Estimates, from a fitted model

For each compound: ML-estimated band gap [eV]; ML-estimated bulk modulus B [GPa]
Li5Al0.7Ga0.3Se4 = 3.4 36
Na9SmGaSb3S15 = 2.4 26
Rb3Sb2AsO11 = 3.7 49
Cs2RbCaInCl8 = 5.2 19
Mn2Tl2S7 (Fd-3m) = 1.5 35
Cd4CsLa5Se12 = 2.1 42
Cu1.96Zn0.99Ge0.28Sn0.0222Si0.7178Se4 = 1.8 71
BaRh2Se4 = 0.8 59
TaScO4 (P2/c) = 5.2 190
KB3As2Se10 = 2.1 17
RbLaV2O7 = 3.0 42
Ba3(PS4)2 = 3.4 37
Y2I3N (C2/m) = 2.9 27
Zr1.97Hf0.03Se2.97S1.03 = 1.2 37
Cd0.39Mg0.61Se = 3.0 51
MnAl2CuO5 = 2.3 160